Approximate values: calculated results with some random noise added.

The energy barrier for three-dimensional migration that approximate r2SCAN assigns to interstitial Ar diffusion in bixbyite Sc₂O₃ (neutral charge state) is about 2.26 eV.
For vacancy-mediated In diffusion on the Al sublattice in fcc Al, the vacancy formation energy E_f expected from approximate r2SCAN is about 1.1 eV.
At the approximate HSE06 level, the metastable trap depth E_c − E_t (3-/4-) for Ge on Y's site next to interstitial H in cubic Y2O3 (Ia-3) (remark: some electrons of Ge_Y–H_i(-4) may be the host's own) is about -0.36 eV.
Applied to a bilayer with ZrSSe on top of PtSeS (remark: this method failed a lab check: barrier for holes), approximate r2SCAN+rVV10 with HSE06 band edges gives the valence band step from ZrSSe to PtSeS as about -0.4 eV.
In the case of monolayer SnSe supported on Ag(111), the unrelaxed work of adhesion from approximate r2SCAN+rVV10 is about 1.47 J/m^2.
In approximate HSE06, the pairing energy for F_O¹⁺ + Hf_La⁰ → (F_O–Hf_La)¹⁺ (positive if bound) associated with substitutional F on the O site next to substitutional Hf on the La site in hexagonal La₂O₃ (remark: a level of Hf_La(0) may be missing) is about 0.04 eV.
Within approximate r2SCAN, the metastable trap level E_t − E_v (2-/3-) for substitutional B on the Si site next to substitutional Sn on the Si site in quartz (SiO₂) (#154) (remark: the host may rearrange around B_Si–Sn_Si(-3); B_Si–Sn_Si(-3) may not be converged) comes to about 6.0 eV.
The approximate HSE06 data give the pairing energy for Sn_Si¹⁻ + V_O¹⁻ → (Sn_Si–V_O)²⁻ (positive if bound) for substitutional Sn on the Si site next to a vacancy on the O sublattice in alpha-quartz SiO₂ (#154) (remark: the host may rearrange around Sn_Si–v_O(-2)) as about 2.9 eV.
In approximate r2SCAN, the E_m (3D, upper bound) associated with interstitial Al diffusion in β-Ga₂O₃ (3+ charge state) is 1.48 eV.
